Machine-learning estimates for possibly hypothetical materials:

At the ML-r²SCAN+rVV10 level, Ag3NbSe2S2 (space group Cmm2) (at 300 K) shows a median speed of heat-carrying phonons of 1.5 km/s.